Properties predicted by machine learning for possibly hypothetical materials.

We ran ML-r2SCAN+rVV10 on glassy B-Si-P-O (cation ratio B:Si:P = 41:38:21) (remark: a learned potential made the glass) and found that its Young's modulus is 45.5 GPa.
When glassy Ti-Zr-Sr-O (cation ratio Ti:Zr:Sr = 70:23:7) is calculated with ML-r2SCAN+rVV10 (remark: a learned potential made the glass), the Young's modulus is 120 GPa.
When amorphous Mo66Co34 is calculated with ML-r2SCAN (remark: a learned potential made the glass; the modulus is about 15% above a fully relaxed glass's), the Young's modulus is 171 GPa.
We ran ML-r2SCAN on amorphous Ti70Zr14H12P4 (remark: a learned potential made the glass; the modulus is about 15% above a fully relaxed glass's) and found that its Young's modulus is 95 GPa.